Estimates from a network trained on simulations

ML-r2SCAN predicts that triclinic Bi24O37 (P1) (remark: without LO-TO splitting) has a highest phonon wavenumber at q = 0 (without LO–TO splitting) of 694 1/cm.
ML-r2SCAN gives monoclinic Ca2OS (P2_1) (remark: without LO-TO splitting) a highest phonon wavenumber at q = 0 (without LO–TO splitting) of 463 1/cm.
ML-r2SCAN+rVV10 gives rhombohedral SrSc2S4 (R-3m) (remark: without LO-TO splitting) a highest phonon wavenumber at q = 0 (without LO–TO splitting) of 363 1/cm.
ML-r2SCAN gives C9H13NO3 (P21) (remark: without LO-TO splitting) a highest phonon wavenumber at q = 0 (without LO–TO splitting) of 3247 1/cm.
ML-r2SCAN predicts that cubic Cu3CrSe4 (P-43m) (remark: without LO-TO splitting) has a highest phonon wavenumber at q = 0 (without LO–TO splitting) of 325 1/cm.
ML-r2SCAN predicts that cubic Ti6Co3IrRh2 (Pm-3n) (remark: without LO-TO splitting) has a highest phonon wavenumber at q = 0 (without LO–TO splitting) of 300 1/cm.
ML-r2SCAN gives triclinic KNa4NbO5 (P-1) (remark: without LO-TO splitting) a highest phonon wavenumber at q = 0 (without LO–TO splitting) of 757 1/cm.
ML-r2SCAN+rVV10 gives tetragonal MgCdS2 (I-42d) (remark: without LO-TO splitting) a highest phonon wavenumber at q = 0 (without LO–TO splitting) of 348 1/cm.
ML-r2SCAN+rVV10 gives tetragonal Hg2Cd2ZnTe5 (I-4m2) (remark: without LO-TO splitting) a highest phonon wavenumber at q = 0 (without LO–TO splitting) of 176 1/cm.
ML-r2SCAN gives Mg2NbInGa2N6 (Cc) (remark: without LO-TO splitting) a highest phonon wavenumber at q = 0 (without LO–TO splitting) of 775 1/cm.
ML-r2SCAN+rVV10 gives LaGeNbSe5 (Pnma) (remark: without LO-TO splitting) a highest phonon wavenumber at q = 0 (without LO–TO splitting) of 295 1/cm.
ML-r2SCAN+rVV10 predicts that orthorhombic Ba2ZnHfSe5 (Cmc2_1) (remark: without LO-TO splitting) has a highest phonon wavenumber at q = 0 (without LO–TO splitting) of 253 1/cm.
ML-r2SCAN gives Ba2SrRuO6 (I4/m) (remark: without LO-TO splitting) a highest phonon wavenumber at q = 0 (without LO–TO splitting) of 740 1/cm.
ML-r2SCAN+U predicts that β-nickelous oxalate (remark: without LO-TO splitting) has a highest phonon wavenumber at q = 0 (without LO–TO splitting) of 1678 1/cm.
ML-r2SCAN+U+rVV10 predicts that AsH4V(AsH3)O(PO4) (P21) (remark: without LO-TO splitting) has a highest phonon wavenumber at q = 0 (without LO–TO splitting) of 3183 1/cm.
ML-r2SCAN gives δ-lithium aluminium oxide (remark: without LO-TO splitting) a highest phonon wavenumber at q = 0 (without LO–TO splitting) of 663 1/cm.
ML-r2SCANh predicts that orthorhombic Na2Al3InAg2O8 (Pnnm) (remark: without LO-TO splitting) has a highest phonon wavenumber at q = 0 (without LO–TO splitting) of 847 1/cm.
ML-r2SCAN gives Mg13Al2O16 (R-3m) (remark: without LO-TO splitting) a highest phonon wavenumber at q = 0 (without LO–TO splitting) of 717 1/cm.
ML-r2SCAN predicts that trigonal RbY(SeO4)2 (P-3) (remark: without LO-TO splitting) has a highest phonon wavenumber at q = 0 (without LO–TO splitting) of 960 1/cm.
ML-r2SCAN0 predicts that triclinic ZnV2Te2O10 (P-1) (remark: without LO-TO splitting) has a highest phonon wavenumber at q = 0 (without LO–TO splitting) of 942 1/cm.
ML-r2SCAN+rVV10 gives AgHg2InS4 (I-42m) (remark: without LO-TO splitting) a highest phonon wavenumber at q = 0 (without LO–TO splitting) of 310 1/cm.
ML-r2SCAN gives cubic W3Ir20B6 (Fm-3m) (remark: without LO-TO splitting) a highest phonon wavenumber at q = 0 (without LO–TO splitting) of 539 1/cm.
ML-r2SCAN+D4 predicts that tetragonal SiSeO4 (P-42_1m) (remark: without LO-TO splitting) has a highest phonon wavenumber at q = 0 (without LO–TO splitting) of 997 1/cm.
ML-r2SCAN+rVV10 predicts that Ba3SiI2 (Fddd) (remark: without LO-TO splitting) has a highest phonon wavenumber at q = 0 (without LO–TO splitting) of 194 1/cm.